crystal, symmetry, case, theory, remark, result
Mg3AlN3, No. 14, "substitutional C on the N site, in the growth that favours it most", ML-r²SCAN with HSE06 band edges, further charges may be stable, ΔHf (EF = E_VBM + Eg/2) 2.04 eV
C3H5N, No. 62, "antisite N on the H sublattice, in the growth that favours it most", ML-r²SCAN with HSE06 band edges, further charges may be stable, ΔHf (EF = E_VBM + Eg/2) 1.37 eV
Al2SiTe, No. 122, substitutional Cu on the Al site, "an ML model of the study of a defect (r²SCAN+rVV10, against HSE06's band edges, with one trapped carrier's self-interaction removed)", further charges may be stable, "defect formation energy for a midgap Fermi level, minimized over the allowed atomic chemical potentials 2.16 eV"
CaZn(CO3)2, No. 148, "Ca vacancy, in the growth that favours it most", ML-r²SCAN with HSE06 band edges, further charges may be stable, ΔHf (EF = E_VBM + Eg/2) 0.39 eV